Surrogate-model predictions

ML-predicted DFT-HSE06 gives the Al–Si complex (Al_Zr–Si_Zr) in monoclinic ZrO2 (remark: shallow levels aren't counted) an E(2+/+) - E_VBM of 0.43 eV.

ML-DFT-HSE06 gives Sr on Mo's site next to Sr on Mo's site in 2H-MoS2 (P63/mmc) (remark: shallow levels aren't counted) an E(0/−) - E_VBM of 0.71 eV.